Rb5SnAs3 (space group P21/c, No. 14)
functional: ML-r²SCAN+rVV10
bulk modulus K: 17.9 GPa

AlxGa1−xAs (x = 0.5625)/Hg0.3125Zn0.6875S0.4375Te0.5625 interface on GaAs(001)
functional: ML-HSE06+SOC
remark: this method failed a lab check
band offset VBM(Al0.5625Ga0.4375As) − VBM(Hg0.3125Zn0.6875S0.4375Te0.5625): -0.29 eV

LaGaxSc1−xO3 (x = 0.5)/calcium titanate interface on LaGaO3(001)
functional: an ML model of a dielectric-dependent hybrid+SOC
remark: this method failed a lab check
band offset CBM(CaTiO3) − CBM(LaGa0.5Sc0.5O3): -2.78 eV

GaAs1−xSbx (x = 0.375)/AlAs1−xPx (x = 0.125) interface on AlAs0.0625P0.9375(110)
functional: ML-HSE06+SOC
remark: this method failed a lab check
band offset VBM(GaAs0.625Sb0.375) − VBM(AlAs0.875P0.125): 1.32 eV

Be4Ta2O9 (space group P-3c1, No. 165), carriers: electrons
functional: ML-HSE06 with spin-orbit coupling where it matters, over all directions
effective mass of electrons: 1.46 m₀

Os7Co (space group Im-3m, No. 229)
functional: ML-PBEsol
ρ(300 K): 11.3 micro-ohm cm

LaY2Rh (space group Cmcm, No. 63)
functional: ML-r²SCAN
E_form: -0.46 eV atom⁻¹

Cu3Se2 contact on aluminum arsenide (001)
functional: ML-r²SCAN with HSE06 band edges
remark: this method failed a lab check
n-SBH: 1.16 eV

amorphous Sb22As17Ge16S26Te19
functional: ML-r²SCAN+D3
remark: a learned potential made the glass
ΔE_form: -0.04 eV atom⁻¹

Sr2Ag(AsO4)2 (space group C2/m), (11-1) surface
functional: an ML model of the study of adsorption in HSE06+D4 (starting from r²SCAN's structures)
adsorption energy of hydrogen from HSE06 with the D4 dispersion correction: -1.94 eV

TiP2S6(100) [Fdd2] covered by Sc5Si3(10-10) [P63/mcm]
functional: ML-r²SCAN+rVV10 with HSE06 band edges
remark: this method failed a lab check
n-SBH: 0.54 eV

Pt12MgSn3 (space group Pbam, No. 55)
functional: ML-r²SCAN
unscreened plasma frequency: 2.28 eV

nickel disilicide (111)/1L tin selenide
functional: ML-r²SCAN+rVV10
unrelaxed work of separation W_sep: 0.98 J m⁻²

Ca9(O2)(OH)16 (space group C2/m)
functional: ML-r²SCANh
E_form: -2.04 eV atom⁻¹

YbScS3 (space group Ibca, No. 73), (111)-oriented surface
functional: ML-r²SCAN
ionization energy: 6.08 eV

Ga2AsP(100) [P-4m2] [zincblende (110)]/Co2MnGa(110) [Fm-3m]
functional: ML-r²SCAN+rVV10
remark: this method failed a lab check
interface separation energy: 2.79 J m⁻²

K5WVOF12 (space group Cm, No. 8)
functional: ML-HSE06
estimated band gap: 3.09 eV

bilayer Ta2GaF12
functional: ML-r²SCAN+rVV10
remark: this method failed a lab check
separation work: 0.316 J m⁻²

Ho7Ag7Mo2S5O14 (space group I41md, No. 109)
functional: ML-HSE06
high-frequency dielectric constant ε_∞: 5.54

CaCu8Zn4 (space group I4/mmm, No. 139), (110)-oriented surface
functional: ML-r²SCAN
work function: 3.85 eV

glassy Ge-doped HfO2 (16 cation % Ge)
functional: ML-r²SCAN with HSE06's shift
remark: a learned potential made the glass; this method failed a lab check
estimated E_g (Tauc): 5.33 eV

strontium trisulfide (space group P1, No. 1), temperature: 300
functional: ML-r²SCAN+rVV10
average lattice thermal conductivity κ_L at 300 K without isotope scattering (Boltzmann transport equation, r2SCAN): 0.99 W m⁻¹ K⁻¹

glassy aluminum calcium yttrium boron oxide (Ca/(Al+Ca+Y+B) = 0.16, Y/(Al+Ca+Y+B) = 0.14, B/(Al+Ca+Y+B) = 0.08)
functional: ML-r²SCAN+rVV10
remark: a learned potential made the glass
E-modulus: 109 GPa

amorphous In46Si29Ga13B12 oxide
functional: ML-r²SCAN+rVV10
remark: a learned potential made the glass
gravimetric density: 4.82 g/cc

Ti2ON2 (space group P1, No. 1)
functional: ML-r²SCAN
effective mass of electrons: 0.93 m₀

Zr2Co contact on silicon(110)
functional: ML-r²SCAN with HSE06 band edges
remark: this method failed a lab check
n-SBH: 0.36 eV

WS3O12 (space group P2, No. 3)
functional: ML-r²SCAN
effective mass of electrons: 9.8 m₀

C9H12N6O5 (space group P-1, No. 2)
functional: ML-HSE06
estimated band gap: 3.70 eV

InxAl1−xP (x = 0.5)/InxGa1−xP (x = 0.375) interface on GaAs(001)
functional: ML-HSE06+SOC
remark: this method failed a lab check
band offset VBM(In0.5Al0.5P) − VBM(In0.375Ga0.625P): -0.31 eV

Ga (space group Im-3m), (110) surface
functional: an ML model of the study of adsorption in HSE06+D4 (starting from r²SCAN's structures)
adsorption energy of hydrogen from HSE06 with the D4 dispersion correction: 0.19 eV

Sr3Li2ScAl13Ag12 (space group P1)
functional: ML-r²SCAN
ρ(300 K): 30.4 micro-ohm cm

gold(110)/1L bismuth selenide
functional: ML-r²SCAN+rVV10 with HSE06 band edges
remark: this method failed a lab check
n-SBH: -0.77 eV